Values estimated by a neural network for materials that may not exist (not simulated directly):

1. Li2In2Te3S in C2: ML-r²SCAN+rVV10 and r²SCAN largest longitudinal e 0.19 C/m²
2. YAgSc₄S₈ (yttrium silver scandium sulfide) in R3m: ML-r2SCAN largest longitudinal e 0.13 C/m²
3. Ba7SiB21H7O44 in P21212: ML-r2SCAN largest longitudinal e 0.15 C/m²
4. SrMn₂AsP in I4mm: ML-r²SCAN+rVV10 and r²SCAN largest longitudinal e 0.29 C/m²